Surrogate-model predictions

Compound	Theory	Remark	Interfacial work of separation [J m-2]
C15 YPt2(100)/monoclinic zirconium triselenide (001) interface	ML-predicted r²SCAN+rVV10	this method failed a lab check: work of separation	1.5